Machine-learning estimates, not calculations

1. m-hafnium oxide, Nb–Cu defect pair (Nb(Hf)–Cu(i)): ML-hybrid DFT (HSE06) (remark: shallow levels aren't counted) (+3/+2) level relative to the valence band maximum 2.08 eV
2. 4H-silicon carbide, vanadium on the C site complexed with a vacant C site: ML-hybrid DFT (HSE06) (remark: shallow levels aren't counted) (+2/+1) level relative to the valence band maximum 1.01 eV
3. beta-silicon nitride, Sr–Ta defect pair (Sr(Si)–Ta(Si)): estimated hybrid DFT (HSE06) (remark: shallow levels aren't counted) (+2/+1) level relative to the valence band maximum 0.04 eV
4. quartz (silica) [P3_221], vacancy–Cu defect pair (Va(O)–Cu(i)): ML-hybrid DFT (HSE06) (remark: shallow levels aren't counted) (+1/0) level relative to the valence band maximum 5.53 eV
5. rhombohedral lanthanum aluminate [R-3c], F–In defect pair (F(O)–In(La)): ML-predicted hybrid DFT (HSE06) (remark: shallow levels aren't counted) (+1/-1) level relative to the valence band maximum 5.25 eV
6. 2H-tungsten diselenide, La–O defect pair (La(W)–O(Se)): estimated hybrid DFT (HSE06) (remark: shallow levels aren't counted) (+1/0) level relative to the valence band maximum 0.09 eV
7. zircon-type ZrSiO4, Ge–La defect pair (Ge(Zr)–La(Zr)): surrogate hybrid DFT (HSE06) (remark: shallow levels aren't counted) (-1/-3) level relative to the valence band maximum 4.97 eV
8. tetragonal germanium dioxide, N–Ni defect pair (N(i)–Ni(i)): ML-hybrid DFT (HSE06) (remark: shallow levels aren't counted) (0/-1) level relative to the valence band maximum 3.56 eV
9. silicon-I, Se–Cr defect pair (Se(Si)–Cr(i)): surrogate hybrid DFT (HSE06) (remark: shallow levels aren't counted) (+1/0) level relative to the valence band maximum 1.03 eV
10. α-alumina [R-3c], Ta–Ti defect pair (Ta(Al)–Ti(Al)): ML-predicted hybrid DFT (HSE06) (remark: shallow levels aren't counted) (+3/+2) level relative to the valence band maximum 3.1 eV
11. monoclinic IGZO [P2/m], Be–S defect pair (Be(Ga)–S(O)), compositionally ordered alloy: surrogate hybrid DFT (HSE06) (remark: shallow levels aren't counted) (+1/-1) level relative to the valence band maximum 1.7 eV
12. zinc-blende SiGe [F-43m], Sn on Ge's site next to interstitial Cu, an ordered alloy: surrogate hybrid DFT (HSE06) (remark: shallow levels aren't counted) (+1/-1) level relative to the valence band maximum 1 eV
13. monoclinic zirconia, Ag–As defect pair (Ag(Zr)–As(Zr)): ML-estimated hybrid DFT (HSE06) (remark: shallow levels aren't counted) (-1/-2) level relative to the valence band maximum 1.78 eV
14. monoclinic ordered Hf0.5Zr0.5O2 [Pc], Mn–Sc defect pair (Mn(Zr)–Sc(Hf)), compositionally ordered alloy: ML-predicted hybrid DFT (HSE06) (remark: shallow levels aren't counted) (+1/0) level relative to the valence band maximum 0.87 eV
15. wurtzite gallium nitride, B–W defect pair (B(Ga)–W(Ga)): estimated hybrid DFT (HSE06) (remark: shallow levels aren't counted) (+2/+1) level relative to the valence band maximum 1.92 eV